Estimated by a model fitted to DFT

formula, space group, case, theory, binding energy at E_F = mid-gap [eV]
wurtzite ZnO, P63mc, first-neighbour pair formed by a single Zn atom replacing O and one Ca atom in place of a host Zn atom, ML-HSE06, 0.25